Surrogate-model predictions

At the estimated r²SCAN+rVV10 level, TiSi₂ (111) (Fddd) grown on cubic Pt (111) shows a work per unit area to separate the interface into two free surfaces of 4.37 J/m2.
At the estimated r²SCAN+rVV10 level, P-6m2 ZrTe(10-10) on I41/a BaMoO4(112) (remark: this method failed a lab check: work of separation) shows a work per unit area to separate the interface into two free surfaces of 0.53 J/m2.
According to estimated r²SCAN+rVV10, monoclinic ZrMo₂O₈ (001) grown on cubic HgF₂ (110) has a work per unit area to separate the interface into two free surfaces of 0.7 J/m2.
At the estimated r²SCAN+rVV10 level, P-62m Pd2Si(0001) on 6H SiC(0001)A (remark: this method failed a lab check: work of separation) shows a work per unit area to separate the interface into two free surfaces of 3.5 J/m2.
At the estimated r²SCAN+rVV10 level, monoclinic Nb₂Se₃ (101̄) grown on cubic Rb₂SnCl₆ (110) (remark: this method failed a lab check: work of separation) shows a work per unit area to separate the interface into two free surfaces of 0.44 J/m2.
According to estimated r²SCAN+rVV10, orthorhombic Cr₃C (010) grown on orthorhombic RuB₂ (100) has a work per unit area to separate the interface into two free surfaces of 6.16 J/m2.
At the estimated r²SCAN+rVV10 level, orthorhombic NiGe (101) grown on orthorhombic HfSi (001) shows a work per unit area to separate the interface into two free surfaces of 3.1 J/m2.
At the estimated r²SCAN+rVV10 level, Pa-3 PdAs2(111) on Pm-3m NiAl(111) shows a work per unit area to separate the interface into two free surfaces of 3.25 J/m2.
At the estimated r²SCAN+rVV10 level, Cmcm CaAg(010) on C2/m CuAl(001) shows a work per unit area to separate the interface into two free surfaces of 2.05 J/m2.
According to estimated r²SCAN+rVV10, the Mg (0001)/NbB (111) interface (remark: this method has passed no lab check, and failed one on pairs that react) has a reversible work per unit area to separate the interface into two free surfaces of 2.52 J/m2.
According to estimated r²SCAN+rVV10, cubic YRh₂ (110) grown on orthorhombic PtO₂ (010) (remark: this method failed a lab check: work of separation) has a work per unit area to separate the interface into two free surfaces of 4.9 J/m2.
According to estimated r²SCAN+rVV10, Fm-3m Li2S(110) on P4/nmm PrOCl(001) has a work per unit area to separate the interface into two free surfaces of 0.28 J/m2.
At the estimated r²SCAN+rVV10 level, cubic GaSb (100) grown on cubic LaP (100) shows a work per unit area to separate the interface into two free surfaces of 1.16 J/m2.
At the estimated r²SCAN+rVV10 level, the Cr (110)/PdSi (011) interface (remark: this method has passed no lab check, and failed one on pairs that react) shows a reversible work per unit area to separate the interface into two free surfaces of 3.28 J/m2.
According to estimated r²SCAN+rVV10, cubic Ca (110) grown on cubic NbIr₃ (100) has a work per unit area to separate the interface into two free surfaces of 3.11 J/m2.
At the estimated r²SCAN+rVV10 level, R-3c Ni3C(10-14) on P6/mmm ThIr5(0001) shows a work per unit area to separate the interface into two free surfaces of 4.61 J/m2.
According to estimated r²SCAN+rVV10, cubic LaPd₃ (111) grown on trigonal Ba₅Nb₄O₁₅ (0001) (remark: this method failed a lab check: work of separation) has a work per unit area to separate the interface into two free surfaces of 1.58 J/m2.
According to estimated r²SCAN+rVV10, cubic ZrN (100) grown on orthorhombic PtSi (101) has a work per unit area to separate the interface into two free surfaces of 2.42 J/m2.
According to estimated r²SCAN+rVV10, Fm-3m Pt(100) on R-3c InBO3(10-11) (remark: this method failed a lab check: work of separation) has a work per unit area to separate the interface into two free surfaces of 1.2 J/m2.
At the estimated r²SCAN+rVV10 level, tetragonal Zr₂Ni (110) grown on monoclinic Sc₂Si₂O₇ (110) (remark: this method failed a lab check: work of separation) shows a work per unit area to separate the interface into two free surfaces of 1.77 J/m2.
According to estimated r²SCAN+rVV10, Fm-3m ScS(100) on Fd-3m LaPt2(100) has a work per unit area to separate the interface into two free surfaces of 1.57 J/m2.
At the estimated r²SCAN+rVV10 level, trigonal Pr₂O₃ (0001) grown on orthorhombic YF₃ (101) shows a work per unit area to separate the interface into two free surfaces of 1.17 J/m2.
At the estimated r²SCAN+rVV10 level, cubic LuNiSb (110) grown on cubic ScAuSn (110) shows a work per unit area to separate the interface into two free surfaces of 3.3 J/m2.
At the estimated r²SCAN+rVV10 level, tetragonal MnIr (112) grown on tetragonal NbP (103) shows a work per unit area to separate the interface into two free surfaces of 3.4 J/m2.